Output of a DFT surrogate for possibly hypothetical materials (not calculations).

intermetallic Al4Pd3Cu (#123)
functional: ML-r2SCAN
electrical resistivity at 300 K: 8.5 uOhm cm

intermetallic SrCu8Pd4Zn (#140)
functional: ML-r2SCAN
electrical resistivity at 300 K: 7.3 uOhm cm

Mn4NbSiNi2Pt2 (#194)
functional: ML-r2SCAN
electrical resistivity at 300 K: 64 uOhm cm

TaSiSe (P4/nmm)
functional: ML-r2SCAN
electrical resistivity at 300 K: 28.8 uOhm cm

lanthanum aluminum copper germanide La5Al4CuGe3 (#85)
functional: ML-PBEsol with spin–orbit coupling
electrical resistivity at 300 K: 112 uOhm cm

strontium nickel copper germanide SrNiCuGe (#160)
functional: ML-r2SCAN
electrical resistivity at 300 K: 14.6 uOhm cm

niobium ruthenium boride NbRuB4 (#59)
functional: ML-PBEsol
electrical resistivity at 300 K: 15.5 uOhm cm

strontium iron silicide SrFe2Si2 (#139)
functional: ML-r2SCAN
electrical resistivity at 300 K: 49 uOhm cm

Hf4RePdRhAu (#129)
functional: ML-r2SCAN
electrical resistivity at 300 K: 25.7 uOhm cm

Ti6ON2 (#58)
functional: ML-r2SCAN
electrical resistivity at 300 K: 71 uOhm cm

K2Ga2Pt (P-3m1)
functional: ML-r2SCAN
electrical resistivity at 300 K: 26.5 uOhm cm

NbZn2Ga (P4/mmm)
functional: ML-PBEsol
electrical resistivity at 300 K: 7.2 uOhm cm